# Neural-network predictions (not first-principles results)

[ML-DFT-r2SCAN] Ta2FeCoSb2 [P-4m2]: plasma energy = 2.3 eV